Estimates for ideal, clean interfaces

Q: What does ML-estimated r2SCAN+rVV10 give for BiTi$_{8}$O$_{7}$(010) with a TmAu(110) overlayer?
A: The work of separation is 2 J/m^2.